Estimated by a model fitted to DFT

[estimated HSE] tetragonal SrTiO3 [I4/mcm], Na on Sr's site next to W on Ti's site: binding energy of the complex ((Na_Sr–W_Ti)^{+1} from Na_Sr^{-1} + W_Ti^{+2}, > 0 is attractive) = 0.04 eV
[estimated HSE] monoclinic hafnium oxide, Ca_Hf–Cd_Hf complex: binding energy of the complex ((Ca_Hf–Cd_Hf)^{0} from Ca_Hf^{0} + Cd_Hf^{0}, > 0 is attractive) = 0.89 eV
[estimated HSE] h-boron nitride, F_N–Co_i complex: binding energy of the complex ((F_N–Co_i)^{+1} from F_N^{0} + Co_i^{+1}, > 0 is attractive) = 1.27 eV
[surrogate HSE] wurtzite aluminum nitride, Fe_Al–Si_Al complex: binding energy of the complex (EF at midgap, > 0 is attractive) = 0.1 eV
[ML-HSE] alpha-quartz silica, Fe_Si–Sc_Si complex: binding energy of the complex ((Fe_Si–Sc_Si)^{+1} from Fe_Si^{+1} + Sc_Si^{0}, > 0 is attractive) = 0.8 eV
[estimated HSE] hexagonal gallium nitride, Be_i–F_i complex: binding energy of the complex ((Be_i–F_i)^{+1} from Be_i^{+2} + F_i^{-1}, > 0 is attractive) = 1.62 eV
[ML-predicted HSE] beta-gallium oxide [#12], F_O–Ni_i complex: binding energy of the complex (neutral defects, > 0 is attractive) = 0.21 eV
[surrogate HSE] C-type scandium oxide, C_O–W_Sc complex: binding energy of the complex (neutral defects, > 0 is attractive) = 3.98 eV
[estimated HSE] HfSiO4 [I41/amd], Fe on Hf's site next to Sb on Hf's site: binding energy of the complex ((Fe_Hf–Sb_Hf)^{+2} from Fe_Hf^{+1} + Sb_Hf^{+1}, > 0 is attractive) = -0.43 eV
[ML-estimated HSE] zinc-blende ZnS [F-43m], Ge on Zn's site next to Sb on Zn's site: binding energy of the complex (EF at the VBM, > 0 is attractive) = -0.71 eV
[ML-predicted HSE] zinc blende gallium arsenide [#216], As_Ga–Nb_Ga complex: binding energy of the complex (EF at the VBM, > 0 is attractive) = -0.82 eV
[ML-estimated HSE] zinc blende boron arsenide, O_As–O_i complex: binding energy of the complex (neutral defects, > 0 is attractive) = 1.24 eV
[ML-HSE] diamond (carbon), N_i–O_i complex: binding energy of the complex (EF at midgap, > 0 is attractive) = 2.36 eV
[ML-predicted HSE] fluorite ceria, W_Ce–Cl_i complex: binding energy of the complex ((W_Ce–Cl_i)^{-2} from W_Ce^{-1} + Cl_i^{-1}, > 0 is attractive) = 1.02 eV
[surrogate HSE] monoclinic zirconia [#14], Li_Zr–V_O complex: binding energy of the complex ((Li_Zr–V_O)^{+1} from Li_Zr^{-1} + V_O^{+2}, > 0 is attractive) = 1.56 eV
[ML-predicted HSE] sapphire (alumina), Y_Al–Na_i complex: binding energy of the complex ((Y_Al–Na_i)^{-1} from Y_Al^{0} + Na_i^{-1}, > 0 is attractive) = 0.94 eV
[ML-predicted HSE] β-silicon nitride, V_N–V_N complex: binding energy of the complex ((V_N–V_N)^{0} from V_N^{0} + V_N^{0}, > 0 is attractive) = 1.67 eV
[surrogate HSE] diamond cubic Si [Fd-3m], Sb on Si's site next to interstitial Na: binding energy of the complex ((Sb_Si–Na_i)^{+2} from Sb_Si^{+1} + Na_i^{+1}, > 0 is attractive) = -0.39 eV
[surrogate HSE] diamond-cubic germanium, Bi_Ge–Zr_Ge complex: binding energy of the complex (EF at midgap, > 0 is attractive) = 0.12 eV
[surrogate HSE] HfZrO4 [Pc], B on Hf's site next to C on Hf's site, an ordered alloy: binding energy of the complex (EF at midgap, > 0 is attractive) = 1.02 eV
[ML-estimated HSE] 3C-gallium phosphide, Cl_P–O_i complex: binding energy of the complex (neutral defects, > 0 is attractive) = 0.49 eV
[ML-HSE] IGZO [#10], Li_In–Zr_In complex, ordered alloy structure: binding energy of the complex (EF at midgap, > 0 is attractive) = 0.92 eV
[estimated HSE] A-lanthanum oxide, W_La–Fe_i complex: binding energy of the complex (EF at the CBM, > 0 is attractive) = 0.92 eV
[ML-predicted HSE] sinoite (disilicon dinitride oxide), Ta_Si–H_i complex: binding energy of the complex (neutral defects, > 0 is attractive) = 3.5 eV
[ML-HSE] 4H-silicon carbide, As_Si–Sc_C complex: binding energy of the complex (EF at the VBM, > 0 is attractive) = -0.17 eV
[ML-estimated HSE] ZB indium phosphide, Ga_P–Fe_i complex: binding energy of the complex ((Ga_P–Fe_i)^{+2} from Ga_P^{+1} + Fe_i^{+1}, > 0 is attractive) = 0.57 eV
[estimated HSE] zinc blende aluminum arsenide, Ni_Al–As_i complex: binding energy of the complex (neutral defects, > 0 is attractive) = 1.52 eV
[ML-HSE] wurtzite BeO [P63mc], N on O's site next to interstitial H: binding energy of the complex (neutral defects, > 0 is attractive) = 6.54 eV
[surrogate HSE] anatase (titanium dioxide), Mo_Ti–S_O complex: binding energy of the complex ((Mo_Ti–S_O)^{+6} from Mo_Ti^{+2} + S_O^{+4}, > 0 is attractive) = -0.8 eV
[ML-estimated HSE] 2H-tungsten diselenide [#194], Sr_W–Be_i complex: binding energy of the complex ((Sr_W–Be_i)^{+1} from Sr_W^{-1} + Be_i^{+2}, > 0 is attractive) = 1.44 eV
[ML-predicted HSE] B1 magnesium oxide, Na_Mg–Zn_Mg complex: binding energy of the complex ((Na_Mg–Zn_Mg)^{+1} from Na_Mg^{0} + Zn_Mg^{+1}, > 0 is attractive) = 0.64 eV
[ML-HSE] cubic indium oxide, La_In–Si_In complex: binding energy of the complex ((La_In–Si_In)^{+1} from La_In^{0} + Si_In^{+1}, > 0 is attractive) = 0.39 eV